Output of a DFT surrogate for materials that may not exist (not first-principles results):

We ran ML-HSE06 hybrid DFT on Fe2S (P-3m1, trigonal) and found that its predicted band gap is 0.0 eV.
When hydrogen hexatitanate (C2/m, monoclinic) is calculated with ML-r2SCAN meta-GGA, the hole mass is 9 m_e.
When a single molybdenum impurity atom in strontium (P6_3/mmc, hexagonal) is calculated with ML-r2SCAN meta-GGA, the heat of solution from its element is 2.1 eV.
When K2Ca2MgZnCu4 (P-42m, tetragonal) is calculated with ML-r2SCAN meta-GGA (remark: without LO-TO splitting), the top optical phonon is 250 cm⁻¹.
When Mn6Nb2V3Co9N4 (I-4m2, tetragonal) is calculated with ML-r2SCAN meta-GGA, the energy of formation is -0.4 eV per atom.
We ran ML-r2SCAN meta-GGA on HoFeAl5(112) surface (P4/mmm, tetragonal) and found that its work function is 4.2 eV.
When Zn24Pd2PtAu12 (P2/c) is calculated with ML-r2SCAN meta-GGA, the plasma frequency is 5.4 eV.
When Ca3YZr8Si3 (P4/mmm, tetragonal) is calculated with ML-r2SCAN meta-GGA, the shear modulus is 39 GPa.
We ran ML-r2SCAN+rVV10 with HSE06 band edges on the cubic InP(110)/orthorhombic SnS(100) heterojunction and found that its valence offset (film less substrate) is -0.4 eV.
We ran ML-r2SCAN meta-GGA on amorphous SiO2/HfO2 with a mixed-oxide dipole layer (75% In, 25% Sm) (remark: a learned potential made the glass; this method failed a lab check; the HfO2 is largely crystalline) and found that its threshold shift is -0.24 V.
We ran ML-r2SCAN+rVV10 with HSE06 band edges on Pm-3m NbIr3(100) on I-42m Zr3GeO8(001) (remark: this method failed a lab check) and found that its electron barrier is 1.7 eV.
When MgAlSbTe(110) surface (P23, cubic) is calculated with ML-RPBE, the adsorption energy of H by RPBE is 0.4 eV.